Learned estimates of DFT results

Zr2InC (Cmcm), (010) surface
functional: ML-DFT (r2SCAN)
work function: 4.5 eV

monoclinic AcRhSn3 (No. 12), (20-1) surface
functional: ML-DFT (r2SCAN)
work function: 3.6 eV